Surrogate-model predictions (not calculations)

Formula  Symmetry  Theory  Shear-wave speed c_s [km/s]
NiMn(PO4)2  P21/m  ML-r2SCAN+U  4.0
Cd2Fe4Cu2Au  P-3m1  ML-r2SCAN  1.9